The ML-estimated band gap associated with orthorhombic CuNa2SbSe4 (Fddd) is 1.15 electron-volts.

The tabulated ML-estimated band gap of Au2Bi2Ag2S3Cl8 is 2.81 eV.